La$_{12}$Mg$_2$Ga$_3$Sn$_{15}$ (Pmm2) | ML-r²SCAN | RMS Fermi velocity: 3.93 ×10⁵ m/s
Ni$_5$Cu$_2$Al (I4/mmm) | ML-r²SCAN | RMS Fermi velocity: 3.58 ×10⁵ m/s
Sc$_{11}$Cr$_3$In$_9$Ge$_3$Pd$_2$Rh$_6$ (P$\bar{1}$) | ML-r²SCAN | RMS Fermi velocity: 2.63 ×10⁵ m/s
Ga3Co4Pt6O (P-6) | ML-r²SCAN | RMS Fermi velocity: 3.15 ×10⁵ m/s